Neural-network predictions for possibly hypothetical materials (not calculations).

Task: estimate the ML-r2SCAN+rVV10 with HSE06 band edges result for the Mg(0001)–single-layer PtS2 interface (remark: this method failed a lab check).
Answer: electron barrier 1.24 eV

Task: estimate the ML-r2SCAN+rVV10 with HSE06 band edges result for the ZrN(100)–single-layer GaTe interface (remark: this method failed a lab check).
Answer: electron barrier 0.30 eV